Estimates, from a fitted model

# ML-estimated electronic dielectric constant; ML-estimated atomic volume Ω [Å³]; ML-estimated melting point [K]; ML-estimated enthalpy of formation [eV per atom]; ML-estimated highest optical phonon frequency [cm^-1]
Ho2InAs3 12.1 23.8 1738 -1.11 210
SrSn₇P₁₀ 14.7 23.2 999 -0.27 340
ordered BaSb₀.₅As₁.₅ (space group P6₃mc) 11.5 31.0 1245 -0.88 230
Zn₀.₈Fe₀.₂S 5.5 19.82 1649 -0.93 340
BaSiP2 8.2 24.7 1687 -0.88 510
B₉Cr₂Gd₃Li₂O₂₂ 3.22 9.97 1569 -2.90 1400
LiO3Br 3.01 13.27 567 -0.74 820
Pb₁.₈₃Mg₀.₄Nb₁.₆O₆.₃₉ 5.7 13.78 1422 -2.33 860
AlB₂P₃ 8.5 14.39 1946 -0.52 740
dibromine pentoxide 3.78 15.94 378 0.03 890
IN 5.9 27.8 346 0.57 1100
PClF6 2.01 15.49 234 -2.09 990
Sr₂Cu(FO)₂ 4.04 14.16 1584 -2.92 530
Fe2Ga3LiO8 4.29 10.18 1584 -2.06 740
Hf2CdTe5 11.7 30.6 1420 -0.82 180
BaTi4Cu3O12 6.2 10.62 1755 -2.61 740
S0.05Se0.95 8.3 27.6 466 0.03 350
Nd₃Ho₂N₅ 10.2 15.83 2510 -1.77 460
AlAs₀.₈P₀.₂ 7.9 22.2 1991 -0.65 420
Rb2La2CdReO7 4.11 16.20 1613 -2.48 660
Gd₂HgO₄ 4.44 15.62 1875 -2.88 640
Hf₀.₉Y₀.₁O₁.₉ (space group Fm-3m) 4.51 11.52 2563 -3.87 760
Ag₂NiGeS₄ 8.0 20.2 1007 -0.35 410
V₄Cd₂GeS₁₀ 8.5 19.10 1442 -0.90 440
MnBi₀.₁₃Sb₁.₈₇Te₄ 30.2 30.4 887 -0.25 170
Nd₂MgIrS₆ 8.2 20.2 1654 -1.64 380
Ni₀.₉₅Fe₀.₀₅O 5.3 9.16 2030 -1.27 470
Te₀.₉₈Ge₀.₀₂O₂ 5.1 14.77 981 -1.12 790
KFe(MoO₄)₂ 3.72 16.38 1223 -1.98 950
NdS₄ 6.5 22.7 1205 -1.33 470
MgNb₂Sn₃O₉ 5.4 14.73 1235 -2.32 800
CdAg2SnSe3S 7.3 26.5 1089 -0.38 330